Machine-learning estimates, not calculations

[ML-estimated r²SCAN+rVV10] cubic Na2Se(110) on top of half-Heusler LiAlSi(110): work of separation = 0.61 J m⁻²
[ML-estimated r²SCAN+rVV10] P6/mmm CoSn(10-10) on Pm-3m TiRe(111): work of separation = 4.01 J m⁻²
[ML-estimated r²SCAN+rVV10] FeB-type TiB(001) on top of antiferroelectric PbZrO3(001) (remark: this method failed a lab check: work of separation): work of separation = 3.38 J m⁻²
[ML-estimated r²SCAN+rVV10] cubic Ir(100) on top of cubic Ba3SnO(100): work of separation = 3.06 J m⁻²